Predictions of a model fitted to DFT for materials that may not exist.

Calculations on C11H11ClO4 (Pm) with ML-r²SCAN+rVV10 shifted to the HSE06 gap yield a ν_d of 19.4.
Calculations on C15H17Br2NO2 (P-1) with ML-r²SCAN+rVV10 shifted to the HSE06 gap yield a ν_d of 22.8.
With ML-r²SCAN+rVV10 shifted to the HSE06 gap, we obtain for B9H13N3O5 (P21) a ν_d of 56.2.
With ML-r²SCAN+rVV10 shifted to the HSE06 gap, we obtain for AcHBr2 (R3m) a ν_d of 30.4.
With ML-r²SCAN shifted to the HSE06 gap, we obtain for Y3CrWO9 (R-3) a ν_d of 25.0.
Calculations on BaLaO2I (P21/m) with ML-r²SCAN with independent particles and HSE06's gap yield a ν_d of 29.5.
With ML-r²SCAN shifted to the HSE06 gap, we obtain for BaTiGeO5 (C2/c) a ν_d of 24.8.
Calculations on C6H4N2Ge3 (Cc) with ML-r²SCAN+rVV10 shifted to the HSE06 gap yield a ν_d of 18.3.